Machine-learning estimates, not calculations

Compound; System; Method; Reaction energy gain for As_O(-1) + W_Hf(+1) → As_O–W_Hf(0) [eV]
monoclinic HfO2; nearest-neighbour configuration of the W_Hf substitutional defect and As occupying one O site; ML-HSE06; 1.21